Estimated by a model fitted to DFT

{"compound": "Cmcm ScGe2(010) on Pmmn RuB2(100)", "method": "estimated r²SCAN+rVV10", "work of separation [J m-2]": 2.8}
{"compound": "Fm-3m LaS(100) on I4/m Ti4O5(001)", "method": "estimated r²SCAN+rVV10", "work of separation [J m-2]": 1.2}
{"compound": "WN (10-12)/NaInSe2 (10-14)", "method": "estimated r²SCAN+rVV10", "remark": "this method failed a lab check: work of separation", "work of separation [J m-2]": 2.2}
{"compound": "TiGe2 (111)/V3Sb (100)", "method": "estimated r²SCAN+rVV10", "work of separation [J m-2]": 3.3}